Throughout this document, values are a machine-learned model's estimates of what the named functional would produce, not calculations or measurements. Some random noise has been added.

The estimated r2SCAN functional places the segregation energy per atom (most stable interface position minus a position inside the semiconductor) for an interface between Ir2Si and SiGe(110) containing an interstitial B atom (remark: an idealized interface) at -2.0 eV.
With exchange and correlation described by estimated r2SCAN, the interfacial segregation energy (energy at the preferred interface site, taking the semiconductor interior as zero) for a substitutional Zn atom placed at the Hf2Pd-on-Si(001) interface (remark: an idealized interface) is -2.32 eV.
The estimated r2SCAN number for the dopant segregation energy of an extra Nb atom between lattice sites at the interface of VGe2 (CrSi2 type) on SiGe(001) (remark: an idealized interface) is about -2.4 eV.
[estimated r2SCAN] The interfacial dopant segregation energy for a single Zn atom replacing Si at the boundary between Si(001) and a film of amorphous ErLaO3 (remark: an idealized interface; a learned potential made the glass) is 0.0 eV.
Q: What is the estimated r2SCAN dopant segregation energy for an extra Nb atom between lattice sites placed at the amorphous Zr0.6Tm0.4O1.54N0.17-on-Si(001) interface (remark: an idealized interface; a learned potential made the glass)? A: -8.1 eV.
[estimated r2SCAN] The interfacial segregation energy (energy at the preferred interface site, taking the semiconductor interior as zero) for an interstitial Cl atom at the interface of ScGe (CrB type) on Ge(001) (remark: an idealized interface) is about -2.40 eV.
Estimated r2SCAN | interstitial vanadium located at the Si(001)/amorphous Sc0.8Y0.2O1.5 boundary (remark: an idealized interface; a learned potential made the glass) | interfacial dopant segregation energy | 0.0 eV
Estimated r2SCAN puts the segregation energy (energy change on moving the dopant from inside the semiconductor to its most stable interface site) for Te substituting for Si in the interfacial region of TiCu2Al/Si(110) (remark: an idealized interface) at about -1.3 eV.
In the case of a single Cr interstitial located at the Si(001)/YRh boundary (remark: an idealized interface), the solute segregation energy (energy with the dopant at its preferred interface site less that with it in the semiconductor) from estimated r2SCAN is about -1.2 eV.
Turning to an interface between Y3Si5 and Ge(111) containing the Sc interstitial (remark: an idealized interface), the estimated r2SCAN segregation energy (final minus initial energy as the dopant leaves the semiconductor interior for the best interface site) amounts to -0.7 eV.
Evaluating the segregation energy (negative when the best interface site is more stable than a site inside the semiconductor) for interstitial O at the interface of Si(111) with an overlayer of Fe3Si (remark: an idealized interface) with estimated r2SCAN gives -0.7 eV.
The predicted segregation energy (negative when the best interface site is more stable than a site inside the semiconductor) for substitutional Te on the Si site in the interfacial region of HfMo2/Si(110) (remark: an idealized interface), using estimated r2SCAN, is -1.9 eV.
Question: For Sn on a host lattice site located at the SiGe(001)/HfGe (FeB type) boundary (remark: an idealized interface), what is the dopant segregation energy (best interface site relative to the semiconductor interior, negative if the interface is preferred) in estimated r2SCAN? Answer: 0.1 eV.
Next is the PtIn2/Ge(001) interface with interstitial Al (remark: an idealized interface), where estimated r2SCAN puts the interfacial segregation energy at -2.83 eV.
Based on estimated r2SCAN, the energy of segregation (dopant at the optimal interface site minus dopant in the semiconductor) for substitutional Zn at the interface of Mo3Si on Si(110) (remark: an idealized interface) is estimated at about -1.8 eV.
